ML estimates:

With ML-r²SCAN with hybrid band edges, we obtain for the Si/amorphous Dy0.7La0.3O1.5 interface (remark: a learned potential made the glass; this method failed a lab check; 4f levels left out) a ΔEc (Dy0.7La0.3O1.5 relative to Si) of 1.62 eV.

With ML-HSE06 hybrid DFT, we obtain for monoclinic Ba2 H1 P1 Pd1 in P2_1/m an estimated energy gap of 0.78 eV.

With ML-r²SCAN+rVV10, we obtain for a Fe (110) coating on HfO2 (110) (polar orthorhombic hafnia structure) (remark: this method failed a lab check) a W_sep of 2.01 J/m^2.

With ML-r²SCAN+rVV10, we obtain for monoclinic Na3 Sc1 Te6 Y2 in C2/m a bulk elastic modulus of 35.3 GPa.

Calculations on a-Al0.68Si0.32O1.334N0.217 with ML-r²SCAN+rVV10 (remark: a learned potential made the glass) yield a formation energy per atom of -2.82 eV per atom.

With ML-r²SCAN+rVV10, we obtain for amorphous Ge19Sb37Te44 (remark: a learned potential made the glass) a tensile modulus of 25.3 GPa.

With ML-r2SCAN meta-GGA, we obtain for cubic Ti2 W1 Zn1 in Fm-3m an elastic shear modulus of 55 GPa.

Calculations on a dilute Fe solute in fcc copper with ML-r2SCAN meta-GGA yield a heat of solution ΔH_sol from the pure element of 0.73 eV.

With ML-r²SCAN+rVV10, we obtain for a (010) slab of monoclinic Na1 S5 Ta1 in P2_1/c a surface energy of 0.24 J/m^2.

With ML-r2SCAN meta-GGA, we obtain for hexagonal Au6 Ca1 La2 in P6/mmm a plasma frequency ωp of 4.52 eV.

Calculations on a-(Y2O3)0.316(ZrO2)0.355(HfO2)0.329 with ML-r2SCAN meta-GGA (remark: a learned potential made the glass) yield a DC dielectric constant of 20.5.

Calculations on cubic Fe1 Mg5 O8 in F-43m with ML-r²SCAN+U yield an elastic shear modulus of 65 GPa.

Calculations on a S vacancy (V(S)) in monoclinic Rh1 S1 Si1 in P2_1/c with ML-DD-RSH-CAM (remark: further charges may be stable) yield an E(+/0) - E_VBM of 0.43 eV.

Calculations on Mo(110) on SrMoO4(112) (scheelite structure) with ML-r²SCAN+rVV10 with HSE06 band edges yield an electron injection barrier of 0.79 eV.

With ML-HSE06+SOC, we obtain for Zn0.75Mg0.25S/AlAs0.3125Sb0.6875 on In0.4375Ga0.5625As(001) (remark: this method failed a lab check) a ΔEc (AlAs0.3125Sb0.6875 relative to Zn0.75Mg0.25S) of 0.31 eV.

Calculations on BaAgSb (10-10) (P6_3/mmc) covered by TaS2 (0001) (P6_3/mmc), lattice match 2 with ML-r²SCAN+rVV10 (remark: this method failed a lab check) yield a W_sep of 0.77 J/m^2.